formula	method	remark	electron barrier [eV]
hexagonal PtSb(10-10)/cubic PoO2(110) stack	ML-r2SCAN+rVV10 with HSE06 band edges	this method failed a lab check	0.01
P4/mmm FePt(001) on P63mc GaN(11-20)	ML-r2SCAN+rVV10 with HSE06 band edges	this method failed a lab check	1.10
monoclinic NbSb2(20-1)/cubic KBr(100) stack, coincidence cell 2	ML-r2SCAN+rVV10 with HSE06 band edges	this method failed a lab check	3.41
tetragonal NbAs(103)/rhombohedral LaCuO2(01-12) stack	ML-r2SCAN+rVV10 with HSE06 band edges	this method failed a lab check	1.81
orthorhombic Fe3Al2Si4(001)/2H-AgAlO2(10-10) stack	ML-r2SCAN+rVV10 with HSE06 band edges	this method failed a lab check	0.78
orthorhombic TiGe2(010)/cubic BaSnO3(100) stack, coincidence cell 2	ML-r2SCAN+rVV10 with HSE06 band edges	this method failed a lab check	-0.41
Fm-3m CoSi2(110) on Fm-3m CaSe(100)	ML-r2SCAN+rVV10 with HSE06 band edges	this method failed a lab check	1.30
P63/mmc Be(0001) on P42/mnm ZnF2(100)	ML-r2SCAN+rVV10 with HSE06 band edges	this method failed a lab check	1.22
cubic LaMg(110)/orthorhombic InVO4(001) stack	ML-r2SCAN+rVV10 with HSE06 band edges	this method failed a lab check	0.61
cubic Ca(110)/rhombohedral GeSb2Te4(0001) stack	ML-r2SCAN+rVV10 with HSE06 band edges	this method failed a lab check	-0.16
cubic LaS(100)/sulvanite-type Cu3VSe4(110) stack	ML-r2SCAN+rVV10 with HSE06 band edges	this method failed a lab check	0.41
tetragonal CuAl2(110)/cubic SiGe(110) stack	ML-r2SCAN+rVV10 with HSE06 band edges	this method failed a lab check	0.78